These calculated values have been blurred a little, so none is exact.

Based on approximate r²SCAN, the ΔE relative to the closest pair (lowest found, q = +4, d = 5.13 Å) for the Ge_In–Mo_In pair in c-In₂O₃ is estimated at about 0.14 eV.
Estimated ΔE relative to the closest pair (lowest found, q = -2, d = 3.56 Å) for the Be_C–Sn_C pair in C (Fd3̄m) (approximate r²SCAN): about -1.11 eV.
Within approximate r²SCAN, the ΔE relative to the closest pair (lowest found, q = +1, d = 3.61 Å) for In on Sn's site next to a vacancy of O in rutile SnO2 (P42/mnm) comes to about 0.75 eV.
With approximate r²SCAN, the ΔE relative to the closest pair (lowest found, q = -2, d = 5.37 Å) for the Mg_Al–Mg_Al pair in rhombohedral perovskite LaAlO₃ is -0.22 eV.
The short answer is that the approximate r²SCAN ΔE relative to the closest pair (lowest found, q = +2, d = 4.9 Å) for the O_P–Sn_In pair in zinc-blende InP (F4̄3m) is -0.50 eV.
In approximate r²SCAN, the ΔE relative to the closest pair (lowest found, q = -2, d = 4.24 Å) associated with the Al_Ti–N_O pair in anatase (TiO₂) is about -0.18 eV.
At the approximate r²SCAN level, the ΔE relative to the closest pair (lowest found, q = -1, d = 3.56 Å) for the Ga_Al–N_O pair in corundum (Al₂O₃) is 0.41 eV.
